# ML estimates for known or invented materials (not first-principles results)

cubic Ca (100) on a cubic GaAs (110) substrate / ML-r²SCAN+rVV10 (remark: this method failed a lab check) / work per unit area to separate the interface into two free surfaces 1.7 J/m^2
Pm-3m BaSnO3(110) on Im-3m Fe(110), fit 2 / ML-r²SCAN+rVV10 (remark: this method failed a lab check) / work per unit area to separate the interface into two free surfaces 2.6 J/m^2
tetragonal CuBSe₂ (110) on a rhombohedral YOF (0001) substrate / ML-r²SCAN+rVV10 (remark: this method failed a lab check) / work per unit area to separate the interface into two free surfaces 0.3 J/m^2
Pnma TiB(101) on P212121 BaSiO3(001) / ML-r²SCAN+rVV10 (remark: this method failed a lab check) / work per unit area to separate the interface into two free surfaces 1.3 J/m^2
hexagonal WS₂ (0001) on a tetragonal BaTiO₃ (100) substrate, coincidence cell 2 / ML-r²SCAN+rVV10 (remark: this method failed a lab check) / work per unit area to separate the interface into two free surfaces 0.5 J/m^2
rhombohedral AgScO₂ (0001) on a cubic ScPtSb (100) substrate / ML-r²SCAN+rVV10 (remark: this method failed a lab check) / work per unit area to separate the interface into two free surfaces 2.0 J/m^2
I-42d CdSiAs2(101) on Pm-3m Ca3PN(110) / ML-r²SCAN+rVV10 (remark: this method failed a lab check) / work per unit area to separate the interface into two free surfaces 1.1 J/m^2
P312 SrGeTeO6(0001) on P4/nmm LaCuOS(102), fit 2 / ML-r²SCAN+rVV10 (remark: this method failed a lab check) / work per unit area to separate the interface into two free surfaces 0.8 J/m^2
P21/m ZrSe3(001) on R-3c Al2O3(01-12), fit 2 / ML-r²SCAN+rVV10 (remark: this method failed a lab check) / work per unit area to separate the interface into two free surfaces 0.4 J/m^2
cubic LaAlO₃ (110) on a rhombohedral Sr₂NBr (101̄4) substrate / ML-r²SCAN+rVV10 (remark: this method failed a lab check) / work per unit area to separate the interface into two free surfaces 0.7 J/m^2
tetragonal CuAlSe₂ (101) on a cubic SrS (100) substrate / ML-r²SCAN+rVV10 (remark: this method failed a lab check) / work per unit area to separate the interface into two free surfaces 0.5 J/m^2
bcc Mo (100) on a body-centered tetragonal In (001) substrate / ML-r²SCAN+rVV10 (remark: this method failed a lab check) / work per unit area to separate the interface into two free surfaces 3.2 J/m^2
monoclinic NbTe₂ (201̄) on a zinc-blende ZnTe (110) substrate / ML-r²SCAN+rVV10 (remark: this method failed a lab check) / work per unit area to separate the interface into two free surfaces 0.2 J/m^2
cubic CdS (110) on a tetragonal Co₂B (101) substrate / ML-r²SCAN+rVV10 (remark: this method failed a lab check) / work per unit area to separate the interface into two free surfaces 1.8 J/m^2
C2/m NbSb2(20-1) on C2/m Ga2O3(100) / ML-r²SCAN+rVV10 (remark: this method failed a lab check) / work per unit area to separate the interface into two free surfaces 0.4 J/m^2
tetragonal PbF₄ (001) on a monoclinic MgWO₄ (010) substrate / ML-r²SCAN+rVV10 (remark: this method failed a lab check) / work per unit area to separate the interface into two free surfaces 0.5 J/m^2